Predictions of a model fitted to DFT (not calculations):

When an Y0.5Bi0.5LuO3/AgTaO3 heterostructure, (001) orientation, at the in-plane lattice constant of Ba0.5Pb0.5Hf0.5Ti0.5O3 is calculated with an ML model of a dielectric-dependent hybrid + spin-orbit coupling (remark: this method failed a lab check), the band offset CBM(second layer) − CBM(first layer) is -1.38 eV.